A fitted model's guesses for real and hypothetical materials (not calculations)

compound, space group, functional, mean sound speed [km/s]
SrSn3Te4, P4/mmm, ML-r2SCAN+rVV10, 2.28
K2GeO3, P21/c, ML-r2SCAN, 2.81